Within ML-DFT (r2SCAN), the neutral B vacancy (VB) in orthorhombic CrB4 (No. 71) (at the B-rich extreme) is found to have a formation energy of 2.41 eV.

monoclinic Rb4Lu6Te3S11F (No. 12) was studied in ML-r²SCAN+rVV10, where its formation energy equals -1.89 eV per atom.

An O dopant on a Se site (OSe) in monoclinic GeIrSe (No. 4) was studied in ML-r²SCAN with HSE06 band edges (remark: further charges may be stable), where its transition level above valence band (0/-1) equals 1.13 eV.

Within ML-r²SCAN with HSE06 band edges, Si on Mg's site in Mg2RuO4 (Imma) (remark: further charges may be stable) is found to have a transition level above valence band (+1/0) of 1.77 eV.

the InSe monolayer/Sb(01-12) interface was studied in ML-r²SCAN+rVV10 with HSE06 band edges (remark: this method failed a lab check), where its electron barrier equals 0.28 eV.

Within an ML model of a learned potential, a-Si19.4Al8.1Sc5.8La5.4O48.4N12.9 is found to have a density of 3.47 g/cm³.

Within ML-r²SCAN+rVV10 with HSE06 band edges, I41/a ZrGeO4(001) on Imma MgB7(001) is found to have a valence offset (film less substrate) of -3.44 eV.

Within ML-DFT (r2SCAN), a MoSr electrode on a-HfO2 (remark: a learned potential made the glass) is found to have a unrelaxed work of separation of 2.50 J/m².

IrCuGa5 (P4/mmm) was studied in ML-PBEsol + SOC, where its resistivity at 300 K equals 20.7 μΩ cm.

Within ML-hybrid DFT (HSE06), trigonal Li10Ca2O7 (No. 164) is found to have an estimated band gap of 6.16 eV.

amorphous germanium-silicon-tellurium-selenium (27 at.% Ge, 22 at.% Si, 24 at.% Te and 27 at.% Se) was studied in ML-DFT (r2SCAN) (remark: a learned potential made the glass), where its static dielectric constant equals 14.2.

Within ML-DFT (PBEsol), a (11-1) slab of monoclinic La6YGa2 (No. 12) is found to have a surface energy of 0.87 J/m².

trigonal YCu3Sc2S6 (No. 157) was studied in ML-DFT (r2SCAN), where its electronic permittivity by r2SCAN equals 8.5.

Within ML-DFT (r2SCAN), monoclinic Y2In2Te3Se2S2 (No. 10) is found to have a mean lattice thermal conductivity with one isotope of each element at 300 K by the Boltzmann equation in r2SCAN of 1.93 W/(m K).

a film of Ru(0001) on ThOTe(001) was studied in ML-r²SCAN+rVV10 with HSE06 band edges (remark: this method failed a lab check), where its electron barrier equals -0.26 eV.

Within an ML model of the study of a defect (r²SCAN+rVV10, against HSE06's band edges, with one trapped carrier's self-interaction removed), a Mn dopant on a Sr site (MnSr) in rhombohedral Sr3Te2I2 (No. 166) (remark: further charges may be stable) is found to have a defect's formation energy in mid-gap, under the growth that favours it of 0.69 eV.

Within ML-DFT (r2SCAN), a (10-10) slab of hexagonal BaNi5Ga3 (No. 187) is found to have a surface energy of 1.19 J/m².

a-Al-Ti-Nb-Hf-O (cation ratio Al:Ti:Nb:Hf = 40:39:16:5) was studied in ML-r²SCAN+rVV10 (remark: a learned potential made the glass), where its density equals 4.18 g/cm³.

Within ML-r²SCAN+rVV10, YSe(100) on top of GeO2(100) [P41212] (remark: this method failed a lab check) is found to have a work of separation of 2.96 J/m².

Within ML-DFT (r2SCAN), Y3C2 (P-3m1) is found to have a shear modulus of 28.6 GPa.

a-Ca-Al-O (cation ratio Ca:Al = 56:44) was studied in ML-DFT (r2SCAN) (remark: a learned potential made the glass), where its static dielectric constant equals 11.1.

Within ML-r²SCAN+rVV10 with HSE06 band edges, the BiOCl monolayer/TiTe2 interface (remark: this method failed a lab check) is found to have an electron barrier of 0.31 eV.

A neutral Ir vacancy in Ir3Rh (Pm-3m) (Ir-rich) was studied in ML-DFT (r2SCAN), where its formation energy equals 1.66 eV.

Within ML-DFT (r2SCAN), ScRhO3 (R-3) is found to have an electronic permittivity of 6.88.